Estimated by a model fitted to DFT

bixbyite In2O3 (Ia-3), C_In-Fe_In pair
functional: ML-HSE06
charge-conserving binding energy for C_In(+2) + Fe_In(+1) → C_In–Fe_In(+3): 0.09 eV

ferroelectric orthorhombic HfO2, nearest-neighbour configuration of W substituting for Hf and a single Lu atom replacing Hf
functional: ML-HSE06
binding energy (positive if they attract) (Fermi level at mid-gap): 0.42 eV

HfZrO4 (Pc), complex of substitutional In on the Zr sublattice and a Mn_i interstitial, an ordered alloy
functional: ML-estimated HSE06
binding energy, neutral complex from neutral partners: 3.35 eV

hafnon, HfSiO4, C_i(0)
functional: ML-r2SCAN
migration barrier: 1.67 eV

GeO2, interstitial Ca atom [+2], rutile
functional: surrogate r2SCAN
migration enthalpy: 0.43 eV

monoclinic ZrO2, oxygen vacancy paired with a carbon atom at an interstitial site
functional: ML-HSE06
fixed-charge binding energy for v_O(+1) + C_i(-2) → v_O–C_i(-1): 2.29 eV

ZnTe (F-43m), I migration by the vacancy mechanism, zinc-blende, on Te's site, paired with a vacancy of Te, charge -1
functional: ML-HSE06
hopping barrier for long-range diffusion: 2.33 eV

wurtzite GaN (P63mc), nearest-neighbour configuration of Be at an interstitial site and the V_Ga defect
functional: ML-HSE06
remark: shallow levels aren't counted
transition level for +2/+1 relative to the VBM: 0.02 eV

3C-SiC, W_C-H_i complex
functional: estimated HSE06
binding energy, neutral complex from neutral partners: 2.52 eV

alpha-Al2O3 (R-3c), Mn interstitial as a nearest neighbour of an empty O lattice site
functional: ML-predicted HSE06
pair binding energy (v_O(0) + Mn_i(+1) → v_O–Mn_i(+1)): 1.86 eV

SnO (P4/nmm), interstitial La diffusion, tetragonal, charge +3
functional: ML-predicted r2SCAN
energy barrier for diffusion (excluding formation): 1.24 eV

CoSi2 (Fm-3m), Sn on Si moving with a neighbouring V_Si, fluorite-type
functional: estimated r2SCAN
migration barrier: 2.12 eV

ceria (CeO2) (Fm-3m), Cl_i interstitial beside a Ca_Ce substitution
functional: ML-predicted HSE06
remark: shallow levels aren't counted
E(+1/0) − E_VBM: 1.02 eV

diamond cubic Si, substitutional Ba on the Si sublattice paired with an extra, interstitial C atom
functional: ML-estimated HSE06
remark: shallow levels aren't counted
transition level for 0/-1 relative to the VBM: 1.03 eV

AlAs, substitutional La on the Al sublattice diffusing with a Al vacancy with charge -3, zinc-blende
functional: ML-estimated r2SCAN
hopping barrier for long-range diffusion: 2.35 eV

h-BN (P63/mmc), complex of nitrogen in place of one boron atom and an extra, interstitial potassium atom
functional: ML-HSE06
remark: shallow levels aren't counted
thermodynamic 0/-1 level above the valence band: 4.65 eV